# Learned estimates of DFT results for materials that may not exist (not simulated directly)

According to ML-r2SCAN with HSE06 band edges, a substitutional bromine impurity at the sulfur site in Ru1 S2 [Pa-3, cubic] (under the most favorable growth conditions for the defect) (remark: further charges may be stable) has a formation energy with the Fermi level at midgap of 1.46 eV.

According to ML-r2SCAN and r2SCAN+rVV10, Cd1 Ge1 In2 P4 [Pmn21, orthorhombic] has a static dielectric constant ε_0 of 12.5.

According to ML-r2SCAN+rVV10, melt-quenched amorphous zirconium yttrium magnesium oxynitride (Y/(Zr+Y+Mg) = 0.41, Mg/(Zr+Y+Mg) = 0.15, N/(N+O) = 0.5) (remark: a learned potential made the glass) has a formation energy of -2.58 eV/atom.

According to ML-r2SCAN+U, the (1 0 0) F8 Li2 Mn3 surface [Cmmm, orthorhombic] has an ionization energy of 6.07 eV.

At the ML-r2SCAN+rVV10 level, Pd(111) on a Sn-ended orthorhombic perovskite-type SrSnO3(010) substrate (remark: this method failed a lab check) shows a work of separation of 1.81 J/m2.

At the ML-DFT-r2SCAN level, the (1 0 0) Co2 Ni5 Pt1 surface [Immm, orthorhombic] shows a γ_surf of 2.24 J/m2.

According to ML-r2SCAN+rVV10 with HSE06 band edges, Ge on As's site in MgSnAs2 [I-42d] (in the growth that favours it most) (remark: further charges may be stable) has a formation energy with the Fermi level at midgap of 1.47 eV.

According to ML-r2SCAN+U, RbCoF3 [I41/amd] (remark: without LO-TO splitting) has a maximum zone-center phonon frequency (no LO-TO splitting) of 449 cm⁻¹.